Learned estimates of DFT results (not simulated directly):

Crystal  Space group  Theory  C12 [GPa]
MnAs4O12  P21  ML-r2SCAN+U  26